These calculated values have been blurred a little, so none is exact.

At the approximate HSE06 level, the energy of segregation from the germanium interior to the interface for Mg in place of Ge at the interface of GaAs on Ge(110) (1.46×10¹⁴ per cm²) is about -0.49 eV.
For gold diffusing interstitially in ordered ferroelectric Hf0.5Zr0.5O2 (Pc, #7, triply positive) (remark: r2SCAN's barrier changed by +0.33 eV from the smaller supercell to the larger, so it may not be converged in the cell's size), the approximate r²SCAN upper bound on the 3D migration barrier is about 3.6 eV.
The table lists the approximate r²SCAN metastable ε(-1/-2) − Ev for the Ti_Si-Ge_Si associate in β-Si3N4 (P6_3/m, #176) as about 4.3 eV.
Entry for the V_In-Ti_In associate in bixbyite In2O3 (remark: the host may rearrange around Ti_In–v_In(+1)): approximate HSE06 metastable Ec − ε(+1/0) = about 0.5 eV.
Note on the ScIr/diamond(111) interface (remark: this method failed its lab check): hole injection barrier with approximate r2SCAN with HSE06 band edges is 1.18 eV.
The predicted conduction band offset of the second layer with respect to the first layer for a gallium arsenide/In0.8125Ga0.1875P heterostructure, strained to GaAs0.75Sb0.25 (001), using approximate HSE06+SOC, is 0.1 eV.
According to approximate HSE06, the 3D migration barrier for molybdenum diffusing interstitially in 3C-SiC (F-43m, #216, singly positive, unpaired electrons: 1) equals about 2.3 eV.
We consider zirconium diffusing interstitially in GaSb (doubly positive, unpaired electrons: 2) (remark: If the spin changes on the way, to 0 unpaired electrons, the barrier in r2SCAN could be as low as 1.59 eV), for which the approximate r²SCAN 3D migration barrier is about 1.83 eV.
Property: lowest obtained energy ΔE_min at 3.35 Å defect spacing and charge -1, measured from the closest-pair configuration; system: the Si_Ge-N_O associate in rutile GeO2; approximate r²SCAN value: -0.14 eV.
The table lists the approximate r²SCAN upper bound on the 3D migration barrier for V_Si-mediated Ge_Si diffusion in orthorhombic NiSi (Pnma, #62) as about 1.36 eV.
When rhombohedral iridium trifluoride (11-20)/titanium dioxide (100) (P4_2/mnm) is treated with approximate r2SCAN+rVV10 with HSE06 band edges, the conduction band offset of the film with respect to the substrate is about 0.98 eV.
